Estimates for ideal, clean interfaces

| Formula | Functional | Remark | W$_{sep}$ [J/m²] |
|---|---|---|---|
| P-31c Ti3O(10-10) on P63mc CdBr2(0001) [4H polytype] | ML-predicted r2SCAN+rVV10 | this method failed a lab check: work of separation | 1.16 |
| Y$_{2}$C(0001) on top of Tm(0001) | ML-predicted r2SCAN+rVV10 | - | 2.21 |
| P-3m1 Sb2Te(0001) on P42/ncm AuI(001) | ML-predicted r2SCAN+rVV10 | this method failed a lab check: work of separation | 0.21 |
| GdSb(100) on top of LiZn(100) | ML-predicted r2SCAN+rVV10 | - | 1.73 |
| LiH(100) on top of Gd$_{3}$BiO$_{3}$(100) | ML-predicted r2SCAN+rVV10 | - | 0.39 |
| HfSi(210) on top of HfO$_{2}$(001) [Pbca] | ML-predicted r2SCAN+rVV10 | this method failed a lab check: work of separation | 2.08 |
| Ti$_{2}$N(210) on top of CsAu(110) | ML-predicted r2SCAN+rVV10 | this method failed a lab check: work of separation | 1.43 |
| TaO$_{2}$(110) on top of PtTe(0001) | ML-predicted r2SCAN+rVV10 | - | 0.63 |